Approximate values: calculated results with some random noise added.

The energy of the highest saddle point for an impurity jump obtained with approximate r2SCAN for diffusion of aluminum-site silicon via aluminum vacancies in corundum aluminum oxide (No. 167, q = -2) is 2.63 eV.
Modelling Mg migration by the vacancy mechanism in HfO2 (P21/c, monoclinic, on Hf's site, paired with a vacancy of Hf, charge -6) (remark: The guest and the vacancy have formal charges of one sign, so they may repel, and be kept together only by the definition) with approximate r2SCAN, one finds that the energy of the highest saddle point for an impurity jump is 1.8 eV.
The approximate HSE06 prediction for the energy of the highest saddle point for an impurity jump of diffusion of arsenic-site antimony via arsenic vacancies in aluminum arsenide (q = -1) is about 2.7 eV.
Approximate HSE06 puts the energy of the highest saddle point for an impurity jump for diffusion of yttrium-site boron via yttrium vacancies in bixbyite yttria (No. 206, q = -3) at 2.48 eV.
What does approximate r2SCAN give for the energy of the highest saddle point for an impurity jump of diffusion of silicon-site selenium via silicon vacancies in silicon (q = 0, unpaired electrons: 2) (remark: If the spin changes on the way, to 0 unpaired electrons, the barrier in r2SCAN could be as low as 2.00 eV; If the spin changes on the way, to 0 unpaired electrons, the barrier in HSE06 could be as low as 2.01 eV)? 1.82 eV.
Going by approximate r2SCAN, the energy of the highest saddle point for an impurity jump for diffusion of yttrium-site gallium via yttrium vacancies in rhombohedral yttrium oxyfluoride (No. 166, q = -3) should be about 2.18 eV.
For the energy of the highest saddle point for an impurity jump of diffusion of oxygen-site nitrogen via oxygen vacancies in wurtzite beryllia (No. 186, q = +1), approximate HSE06 yields 2.01 eV.
Property: energy of the highest saddle point for an impurity jump; system: diffusion of oxygen-site sulfur via oxygen vacancies in rutile germania (No. 136, q = 0); approximate HSE06 value: 2.37 eV.
Turning to P migration by the vacancy mechanism in Ge (Fd-3m, diamond-cubic, on Ge's site, paired with a vacancy of Ge, charge -1) (remark: At the lowest form or the saddle a carrier is only weakly bound, and spreads over much of the supercell), the approximate HSE06 energy of the highest saddle point for an impurity jump amounts to 0.88 eV.
We report the approximate r2SCAN energy of the highest saddle point for an impurity jump for diffusion of aluminum-site magnesium via aluminum vacancies in aluminum as about 0.5 eV.
Our approximate r2SCAN estimate of the energy of the highest saddle point for an impurity jump for Fe migration by the vacancy mechanism in GaAs (F-43m, zinc-blende, on Ga's site, paired with a vacancy of Ga, charge -3, unpaired electrons: 5) is about 0.63 eV.
The approximate r2SCAN data give the energy of the highest saddle point for an impurity jump for diffusion of ruthenium-site nickel via ruthenium vacancies in ruthenium metal as 1.52 eV.
The energy of the highest saddle point for an impurity jump that approximate r2SCAN assigns to diffusion of carbon-site boron via carbon vacancies in rocksalt tantalum monocarbide (No. 225) is about 3.78 eV.
Entry for diffusion of zinc-site magnesium via zinc vacancies in zincblende zinc sulphide (No. 216, q = -2): approximate r2SCAN energy of the highest saddle point for an impurity jump = about 1.10 eV.
Modelling diffusion of tantalum-site copper via tantalum vacancies in bcc tantalum metal (No. 229) with approximate r2SCAN, one finds that the energy of the highest saddle point for an impurity jump is 1.34 eV.
This section concerns C migration by the vacancy mechanism in SnO (P4/nmm, tetragonal, on O's site, paired with a vacancy of O, charge 0), whose energy of the highest saddle point for an impurity jump in approximate r2SCAN is about 0.5 eV.
